Crystal & Functional & Remark & Effective work function (EWF) [eV] \\
\hline
crystalline IrNb/a-HfO2 interface & ML-r2SCAN & a learned potential made the glass; this method failed a lab check & 4.19 \\